The (100) face of palladium monosulfide (No. 131) (from the bulk band edges) was studied in ML-DFT-HSE06, where its electron affinity χ equals 5.25 eV.
Within ML-DFT-HSE06, the (10-1) face of MgB12C2 (No. 6) (from the bulk band edges) is found to have an electron affinity χ of 2.87 eV.
Within ML-DFT-r2SCAN, the (001) face of Ca4C2O9 (No. 14) (from the bulk band edges) is found to have an electron affinity χ of 0.40 eV.
Within ML-r²SCAN+rVV10, the (010) face of Ba2SnS4 (No. 40) (from the bulk band edges) is found to have an electron affinity χ of 1.67 eV.
The (010) face of Sc2WO6 (No. 19) (from the bulk band edges) was studied in ML-DFT-HSE06, where its electron affinity χ equals 3.87 eV.
The (110) face of ordered AgAlTe0.5S1.5 (No. 5) (from the bulk band edges) was studied in ML-DFT-HSE06, where its electron affinity χ equals 3.73 eV.
Within ML-DFT-HSE06, the (131) face of Sr6Te3SeO2 (No. 12) (from the bulk band edges) is found to have an electron affinity χ of 1.80 eV.
The (10-14) surface of CaFe2O(AsO3)2 (R32) (from the bulk band edges) was studied in ML-DFT-HSE06, where its electron affinity χ equals 2.21 eV.
The (110) face of Ga2CrMnO6 (No. 15) (from the bulk band edges) was studied in ML-DFT-HSE06, where its electron affinity χ equals 4.00 eV.
The (010) surface of V5NaO6 (C2/m) (from the bulk band edges) was studied in ML-DFT-r2SCAN, where its electron affinity χ equals 0.77 eV.
The (100) face of platinum diarsenide (No. 14) (from the bulk band edges) was studied in ML-DFT-HSE06, where its electron affinity χ equals 4.77 eV.
The (0001) face of MnScGaF6 (No. 149) (from the bulk band edges) was studied in ML-r²SCAN+U, where its electron affinity χ equals 2.28 eV.